Machine-learning estimates, not calculations

Task: estimate the ML-DFT-HSE06 result for W on Zr's site next to interstitial Ni in monoclinic ZrO2 in P21/c (remark: shallow levels aren't counted).
Answer: (2-/1-) defect level below the bottom of the conduction band 0.33 eV

Q: What does ML-DFT-HSE06 give for Sc on In's site next to interstitial P in zinc-blende InP in F-43m (remark: shallow levels aren't counted)?
A: The (1-/0) defect level below the bottom of the conduction band is 0.18 eV.

Task: estimate the surrogate DFT-r2SCAN result for Ruᵢ migration in Ge (2+ charge state).
Answer: migration barrier 0.83 eV

Q: What does ML-estimated DFT-HSE06 give for a complex of a cobalt interstitial and a potassium interstitial (Coᵢ–Kᵢ) in CuAu-I ordered In₀.₅Ga₀.₅As (an ordered alloy)?
A: The binding energy for neutral defects (energy released on pairing) is -0.18 eV.

Q: What does ML-predicted DFT-HSE06 give for a complex of a substitutional palladium dopant and a substitutional tin dopant (Pd_Si–Sn_Si) in Si (remark: shallow levels aren't counted)?
A: The (0/1+) defect level below the bottom of the conduction band is 0.78 eV.

Task: estimate the estimated DFT-HSE06 result for a complex of rhenium incorporated on the gallium sublattice and antisite zinc on the gallium sublattice (Re_Ga–Zn_Ga) in Ga1 In1 O4 Zn1 in P2/m (an ordered alloy).
Answer: binding energy for Fermi level at the valence band maximum (energy released on pairing) 0.83 eV

Task: estimate the estimated DFT-r2SCAN result for Nᵢ migration in cuprite Cu₂O (1+ charge state).
Answer: migration barrier 0.99 eV

Q: What does estimated DFT-HSE06 give for a complex of tungsten incorporated on the hafnium sublattice and a cobalt interstitial (W_Hf–Coᵢ) in monoclinic HfO₂?
A: The binding energy for neutral defects (energy released on pairing) is 0.44 eV.

Q: What does surrogate DFT-HSE06 give for a complex of antisite arsenic on the boron sublattice and a copper interstitial (As_B–Cuᵢ) in cubic BAs in F4̄3m?
A: The binding energy for As_B⁰ + Cuᵢ¹⁻ -> (As_B–Cuᵢ)¹⁻ (energy released on pairing) is 0.83 eV.

Task: estimate the ML-predicted DFT-HSE06 result for a complex of strontium incorporated on the aluminum sublattice and yttrium incorporated on the aluminum sublattice (Sr_Al–Y_Al) in Al1 N1 (remark: shallow levels aren't counted).
Answer: (1-/0) defect level above the top of the valence band 1.27 eV

Task: estimate the ML-DFT-HSE06 result for a complex of nickel incorporated on the zinc sublattice and an oxygen interstitial (Ni_Zn–Oᵢ) in zinc-blende ZnS (remark: shallow levels aren't counted).
Answer: (0/1+) defect level above the top of the valence band 0.2 eV

Task: estimate the estimated DFT-HSE06 result for a complex of a substitutional aluminum dopant and a vanadium interstitial in C in Fd3̄m.
Answer: binding energy for neutral defects (energy released on pairing) 4.9 eV

Q: What does ML-predicted DFT-r2SCAN give for Scᵢ migration in α-quartz SiO₂ (3+ charge state)?
A: The migration barrier is 0.46 eV.

Task: estimate the estimated DFT-HSE06 result for a complex of carbon incorporated on the sulfur sublattice and germanium incorporated on the molybdenum sublattice (C_S–Ge_Mo) in 2H-MoS₂.
Answer: binding energy for Fermi level in the middle of the gap (energy released on pairing) 0.54 eV

Task: estimate the ML-predicted DFT-HSE06 result for F on N's site next to interstitial N in wurtzite GaN in P63mc.
Answer: binding energy for neutral defects (energy released on pairing) 2.71 eV

Task: estimate the ML-DFT-HSE06 result for a complex of lithium incorporated on the boron sublattice and yttrium incorporated on the boron sublattice (Li_B–Y_B) in B1 N1 in F4̄3m (remark: shallow levels aren't counted).
Answer: (0/1+) defect level above the top of the valence band 0.65 eV